Machine-learning estimates, not calculations

Calculations on C substituting for S paired with Si on the S site in molybdenite (MoS2) in P63/mmc with surrogate HSE06 yield a binding energy (positive if they attract) (Fermi level at the conduction band's bottom) of 0.37 eV.